In3GaS4 (Pm) | ML-r2SCAN+rVV10 | shear modulus μ: 23 GPa
dinickel boride (110)/K3OI(100) interface | ML-r2SCAN+rVV10 (remark: this method failed a lab check) | work of interfacial separation: 2.0 J m⁻²
Ba4As3Pb2O12F3 (P-1, triclinic), temp. 300 K | ML-r²SCAN | lattice thermal conductivity without isotope scattering: 0.8 W m⁻¹ K⁻¹
amorphous Sc88La7Ti5 oxynitride with 24% N | ML-r²SCAN (remark: a learned potential made the glass) | estimated E_gap (incl. tail states): 2.8 eV
AgAlSeTe (Cc, monoclinic), (100) facet, from the bulk band edges | ML-r²SCAN | ionization energy: 5.7 eV
HfZr5Si4 (Amm2) | ML-r²SCAN | electrical resistivity at 300 K: 42 uOhm cm
Ba3La9Rh2Au2 (P-31c) | ML-r²SCAN | shear modulus μ: 10 GPa
Ba2LiB2ClO5 (P2_1/m, monoclinic) | ML-r2SCAN+U (remark: without LO-TO splitting) | maximum zone-center phonon frequency (no LO-TO splitting): 1369 cm^-1
YZn2 (P63/mmc), (10-12) surface | ML-r²SCAN | WF: 3.3 eV
As2GaO5(OH) homobilayer | ML-r2SCAN+rVV10 (remark: this method failed a lab check) | interlayer separation energy: 0.29 J m⁻²
Te2Se (P6_3mc, hexagonal), (10-11) facet | ML-r²SCAN | surface energy: 0.2 J m⁻²
magnesium fluoride (101)/cubic boron nitride (100) junction | ML-r2SCAN+rVV10 with HSE06 band edges | valence-band edge of the film above that of the substrate: -4.7 eV
Sr3CaSe4 (Cmmm, orthorhombic) | ML-HSE | ε∞: 4.7
crystalline Hf3Lu on alumina | ML-r²SCAN (remark: a learned potential made the glass; this method failed a lab check) | effective work function of the metal on the dielectric: 3.5 eV
Se-Te-Ga-Si glass (21 at.% Te, 14 at.% Ga and 8 at.% Si, balance Se) | ML-HSE (remark: a learned potential made the glass) | estimated gap without tail states: 1.8 eV
CaCN2 (R-3m, rhombohedral), (11-23) facet | ML-r²SCAN | ionization energy: 4.8 eV
amorphous Ge14Te30Se56 | ML-r2SCAN+rVV10 (remark: a learned potential made the glass) | dens.: 4.7 g/cm³
Zr3Co8In (P-4m2) | ML-r²SCAN | intraband plasma frequency: 2.4 eV
K2SrCd2O4 (C2/m) | ML-r²SCAN | static k value: 10
aluminum(111)/polar orthorhombic hafnia-structured zirconia(210) interface | ML-r2SCAN+rVV10 with HSE06 band edges | Schottky barrier to the conduction band: 1.3 eV
monolayer SnSe on Mg(10-10) | ML-r2SCAN+rVV10 | rigid work of separation: 0.8 J m⁻²
Ba2SrSnGe3Pt5 (R-3m), (0001) surface | ML-r²SCAN | surface energy: 0.7 J m⁻²
KNaV2Ag4S8 (I-42m, tetragonal), neutral S vacancy, under sulfur-rich conditions | ML-r²SCAN | formation energy E_f: 1.9 eV
Co2MnSi(110)/V2MoO8(010) Schottky contact | ML-r2SCAN+rVV10 with HSE06 band edges (remark: this method failed a lab check) | Schottky barrier to the conduction band: -0.1 eV
Sn2InGe3 (P3_212, trigonal), (11-22) facet | ML-r²SCAN | WF: 4.5 eV
Zr3Si2Al2 (Cmmm, orthorhombic), (221) facet | ML-r²SCAN | surface energy: 1.6 J m⁻²
TaMn2Ga2Sn12Pt4 (P-3m1) | ML-r²SCAN | K0: 83 GPa
TaAsPCl13 (I4/mmm, tetragonal) | ML-r2SCAN+rVV10 | average electron effective mass: 4 m_0
TbHg(100)/copper zinc silicon sulfide (010) interface | ML-r2SCAN+rVV10 (remark: this method failed a lab check) | work of interfacial separation: 2.3 J m⁻²
Sr2Pt2Au (Cmce, orthorhombic) | ML-r²SCAN | shear modulus μ: 30 GPa
KLa3Te4 (I4/mmm) | ML-r²SCAN | formation energy per atom: -1.8 eV per atom
Pnma PtSi(101) on P4mm BaTiO3(100) | ML-r2SCAN+rVV10 (remark: this method failed a lab check) | work of interfacial separation: 1.5 J m⁻²